Surrogate-model predictions

HfO2 (space group Pca21), complex of Be at a Hf site and N at an O site by estimated HSE06 (remark: shallow levels aren't counted) => thermodynamic +3/+2 level above the valence band 2 eV
zinc-blende AlAs, Nb on the Al site paired with a C atom at an interstitial site by ML-HSE06 (remark: shallow levels aren't counted) => ε(+1/0) above the valence band maximum 0.64 eV
rutile TiO2, Co in interstitial configuration, q = +1 by surrogate HSE06 => diffusion barrier 0.93 eV
antiferrodistortive SrTiO3, I-on-O substitution paired with a vacant O site at nearest-neighbour distance by surrogate HSE06 => binding energy (positive if they attract) (I_O(+3) + v_O(+2) + h⁺ → I_O–v_O(+6)) 0.36 eV
zinc-blende SiC, Co_i-Na_i complex by ML-estimated HSE06 => association energy for Co_i(+2) + Na_i(+1) → Co_i–Na_i(+3) -0.78 eV
bulk hexagonal BN, Ag_B-Si_B complex by ML-predicted HSE06 (remark: shallow levels aren't counted) => ε(+1/0) referenced to the valence band edge 1.02 eV
germanium, interstitial Li and interstitial C on neighbouring sites by ML-estimated HSE06 (remark: shallow levels aren't counted) => position of the 0/-1 level above the VBM 0.73 eV
zircon-type HfSiO4, Na-on-Hf substitution next to Cu occupying one Hf site by ML-estimated HSE06 (remark: shallow levels aren't counted) => thermodynamic 0/-1 level above the valence band 0.82 eV
zinc-blende GaP (space group F-43m), complex of the Ga vacancy and substitutional P on the Ga site at nearest-neighbour separation by surrogate HSE06 (remark: shallow levels aren't counted) => energy of the 0/-1 transition above the valence band top 0.78 eV
diamond cubic Si (space group Fd-3m), Bi on Si's site next to interstitial vanadium (V, which isn't a vacancy) by ML-hybrid DFT (HSE06) (remark: shallow levels aren't counted) => trap level E$_t$ − E$_v$ (2+/+) 0.57 eV
wurtzite BeO, Te_O-V_O pair by ML-predicted HSE06 (remark: shallow levels aren't counted) => ε(-2/-4) referenced to the valence band edge 8.96 eV
α-SnO (space group P4/nmm), C substituting for O as a nearest neighbour of La on the Sn sublattice by ML-predicted HSE06 (remark: shallow levels aren't counted) => position of the +3/-1 level above the VBM 0.47 eV
InGaZnO4 (space group P2/m), Fe on Zn's site next to P on In's site, an ordered alloy by estimated HSE06 (remark: shallow levels aren't counted) => ε(+2/0) referenced to the valence band edge 2.8 eV
Cu2O (space group Pn-3m), Ti occupying one Cu site adjacent to substitutional Cl on the O site by ML-estimated HSE06 => complex binding energy with E_F at the conduction band's bottom 0.59 eV
HfZrO4 (space group Pc), Se at an O site paired with a Si_Hf substitution, an ordered alloy by ML-predicted HSE06 (remark: shallow levels aren't counted) => ε(0/-1) above the valence band maximum 5.39 eV
wurtzite GaN (space group P63mc), Cd occupying one Ga site with substitutional Sr on the Ga site as its nearest neighbour by ML-predicted HSE06 (remark: shallow levels aren't counted) => (-1/-2) level measured from the valence band maximum 1.39 eV
theta-Al2O3 (space group C2/m), boron at an aluminum site paired with interstitial beryllium by estimated HSE06 (remark: shallow levels aren't counted) => transition level above valence band (+2/0) 4.82 eV
zinc-blende GaAs, Ag on Ga's site next to P on Ga's site by ML-estimated HSE06 => energy released by the reaction Ag_Ga(-2) + P_Ga(+1) → Ag_Ga–P_Ga(-1) 0.76 eV
2H-MoS2, Nb replacing a Mo atom next to a Si atom occupying a S site by surrogate HSE06 (remark: shallow levels aren't counted) => 0/-1 thermodynamic level (from VBM) 0.33 eV
diamond, nearest-neighbour configuration of the Ni_i defect and the H_i defect by ML-HSE06 (remark: shallow levels aren't counted) => 0/-1 charge-state transition energy above the VBM 4.03 eV
argutite (GeO2), C_O-Ge_O pair by ML-predicted HSE06 => binding energy for C_O(-1) + Ge_O(0) → C_O–Ge_O(-1) 2.33 eV
cubic ZnSe, W on Zn's site next to interstitial F by ML-estimated HSE06 => complex binding energy, W_Zn(+2) + F_i(-1) → W_Zn–F_i(+1) 1 eV
rhombohedral LiTaO3, interstitially diffusing Be with charge +2 by estimated r2SCAN => migration energy 1.2 eV
zinc-blende InP, Zr on interstitial sites, q = +2 by surrogate r2SCAN => migration energy 1.49 eV